Learned estimates of DFT results for known or invented materials (not simulated directly)

tetragonal Ba3Lu2O5Se (P4/mmm) by ML-r²SCAN -> ε(0) 26.8